Estimated by a model fitted to DFT

With estimated HSE06, we obtain for As on Sc's site next to interstitial Cu in bixbyite Sc2O3 a E_B (neutral) of 1.64 eV.

With ML-HSE06, we obtain for Y on Ti's site next to interstitial vanadium (V, which isn't a vacancy) in rutile TiO2 (P42/mnm) an association energy (Y$_\text{Ti}$[-] + vanadium$_\text{i}$[0] ⇌ (Y$_\text{Ti}$-vanadium$_\text{i}$)[-], positive if bound) of 0.21 eV.

With ML-HSE06, we obtain for a complex of Mg substituting for W and a single In atom replacing W at nearest-neighbour separation in bulk 2H-WSe2 a complex binding energy for total charge -2 of 0.31 eV.

Calculations on a nearest-neighbor pair of a Ge atom occupying an In site and C on the In site in bixbyite In2O3 (Ia-3) with estimated HSE06 (remark: shallow levels aren't counted) yield a +3/+2 charge-state transition energy above the VBM of 0.28 eV.